Properties predicted by machine learning

ML-r2SCAN with hybrid band edges run on a-Nd0.8Ga0.2O2.06N0.23/4H-SiC interface (remark: a learned potential made the glass; this method failed a lab check; 4f levels left out) finished: electron barrier from 4H-SiC into Nd0.8Ga0.2O2.06N0.23 = 0.19 eV
ML-r2SCAN with hybrid band edges run on a-Sc0.5Er0.5O1.09N0.27/GaN interface (remark: a learned potential made the glass; this method failed a lab check; 4f levels left out) finished: electron barrier from GaN into Sc0.5Er0.5O1.09N0.27 = 1.24 eV
ML-r2SCAN with hybrid band edges run on amorphous Nb2O3 on 4H-SiC (remark: a learned potential made the glass; this method failed a lab check) finished: electron barrier from 4H-SiC into Nb2O3 = -0.50 eV
ML-r2SCAN with hybrid band edges run on a-Ta0.6Zr0.4O2.3/4H-SiC interface (remark: a learned potential made the glass; this method failed a lab check) finished: electron barrier from 4H-SiC into Ta0.6Zr0.4O2.3 = 0.33 eV
ML-r2SCAN with hybrid band edges run on a-Y0.6Nb0.4O1.9/1L MoTe2 interface (remark: a learned potential made the glass; this method failed a lab check) finished: electron barrier from MoTe2 into Y0.6Nb0.4O1.9 = 1.45 eV
ML-r2SCAN with hybrid band edges run on a-Al0.7Ta0.3O1.54N0.17/GaN interface (remark: a learned potential made the glass; this method failed a lab check) finished: electron barrier from GaN into Al0.7Ta0.3O1.54N0.17 = 1.91 eV
ML-r2SCAN with hybrid band edges run on amorphous N2O5 on Si (remark: a learned potential made the glass; this method failed a lab check) finished: electron barrier from Si into N2O5 = 2.00 eV
ML-r2SCAN with hybrid band edges run on a-Si0.5Sm0.5O1.27N0.32/1L MoTe2 interface (remark: a learned potential made the glass; this method failed a lab check; 4f levels left out) finished: electron barrier from MoTe2 into Si0.5Sm0.5O1.27N0.32 = 2.29 eV
ML-r2SCAN with hybrid band edges run on amorphous Ti0.9P0.1O2.05 on Ge (remark: a learned potential made the glass; this method failed a lab check) finished: electron barrier from Ge into Ti0.9P0.1O2.05 = 1.24 eV
ML-r2SCAN with hybrid band edges run on a-La0.6Ba0.4O1.3/GaN interface (remark: a learned potential made the glass; this method failed a lab check) finished: electron barrier from GaN into La0.6Ba0.4O1.3 = 1.31 eV
ML-r2SCAN with hybrid band edges run on a-Sm2O3/Ga2AsSb interface (remark: a learned potential made the glass; this method failed a lab check; 4f levels left out) finished: electron barrier from Ga2AsSb into Sm2O3 = 2.05 eV
ML-r2SCAN with hybrid band edges run on a-BaO/1L MoSe2 interface (remark: a learned potential made the glass; this method failed a lab check) finished: electron barrier from MoSe2 into BaO = 2.31 eV